Ag5NbPd4 (P4/mmm); ML-r²SCAN; speed of sound (longitudinal) 4.24 km s⁻¹
tetragonal Ni20 Sb20 Ta4 Ti5 Zr6 (I-42m, tetragonal); ML-r²SCAN; speed of sound (longitudinal) 5.12 km s⁻¹
orthorhombic Ag8 C1 N7 Sc21 Y3 (Cmcm, orthorhombic); ML-r2SCAN+rVV10; speed of sound (longitudinal) 5.73 km s⁻¹
tetragonal Al6 Cr1 Y1 (P4/mmm, tetragonal); ML-r²SCAN; speed of sound (longitudinal) 7.01 km s⁻¹